Predictions of a model fitted to DFT for real and hypothetical materials:

Within ML-r²SCAN+rVV10, K3Sn3PbBr11 [P-4m2] is found to have an effective mass of holes of 0.33 mₑ.
Within ML-r²SCAN, monoclinic Y₃Lu₃Re₂O₁₆ [P2₁/m, monoclinic] is found to have an effective mass of holes of 5.0 mₑ.
Within ML-r²SCAN+rVV10, SmAgTe2 [P3m1] is found to have an effective mass of holes of 0.50 mₑ.
Within ML-r²SCAN, K2CaV2O7 [P-1] is found to have an effective mass of holes of 10.7 mₑ.
Within ML-r²SCAN+rVV10, Cu4ZrTe4 [I-42m] is found to have an effective mass of holes of 0.84 mₑ.
Within ML-r²SCAN, Rb2LiF3 [Immm] is found to have an effective mass of holes of 4.6 mₑ.
orthorhombic KSnO(PO₄) [P2₁2₁2₁, orthorhombic] was studied in ML-r²SCAN+U, where its effective mass of holes equals 8.7 mₑ.
Within ML-r²SCAN, HgCd(SeCN)4 [I-4] is found to have an effective mass of holes of 5.5 mₑ.
triclinic ZnInAlTe₃S [P1, triclinic] was studied in ML-r²SCAN+rVV10, where its effective mass of holes equals 0.57 mₑ.
CaCl2·6H2O [P321] was studied in ML-r²SCAN+rVV10, where its effective mass of holes equals 3.3 mₑ.
Within ML-r²SCAN+U, orthorhombic Ni₂ScNbO₆ [Pmma, orthorhombic] is found to have an effective mass of holes of 2.93 mₑ.
Within ML-r²SCAN, Nd3GdO4Br4 [P4mm] is found to have an effective mass of holes of 1.99 mₑ.
WMo3Se2S6 [P-6m2] was studied in ML-r²SCAN+rVV10, where its effective mass of holes equals 0.91 mₑ.
Within ML-r²SCAN+rVV10, triclinic C₇H₁₃YO₂ [P1̄, triclinic] is found to have an effective mass of holes of 6.0 mₑ.
CeScO3 [Pnma] was studied in ML-r²SCAN, where its effective mass of holes equals 35 mₑ.
Within ML-r²SCAN, triclinic Ba₂InF₈ [P1̄, triclinic] is found to have an effective mass of holes of 11.9 mₑ.
monoclinic ZrCo₆Ni₂Bi₂O₂₀ [Cm, monoclinic] was studied in ML-r²SCAN+U, where its effective mass of holes equals 5.0 mₑ.
Within ML-r²SCAN+rVV10, orthorhombic Sr₆Br₇I₅ [Amm2, orthorhombic] is found to have an effective mass of holes of 2.18 mₑ.
rhombohedral Ac₄Al₂V₂S₉O₃ [R3̄m, rhombohedral] was studied in ML-r²SCAN+U, where its effective mass of holes equals 5.2 mₑ.
Within ML-r²SCAN, KSbTeSe [P21/m] is found to have an effective mass of holes of 0.74 mₑ.
monoclinic HgC₄N₂H₄Br₂ [C2/m, monoclinic] was studied in ML-r²SCAN+rVV10, where its effective mass of holes equals 1.59 mₑ.
monoclinic Sr₁₂Hf₄Ga₇FeO₃₂ [P2₁, monoclinic] was studied in ML-r²SCAN+rVV10, without spin-orbit coupling, averaged at 300 K, over all directions, where its ⟨mh*⟩ equals 3.8 mₑ.
La2Mg5VPO12 [P21] was studied in ML-r²SCAN+U, where its effective mass of holes equals 21.6 mₑ.
Within ML-r²SCAN, triclinic La₇InAl₇VO₂₄ [P1, triclinic] is found to have an effective mass of holes of 20.9 mₑ.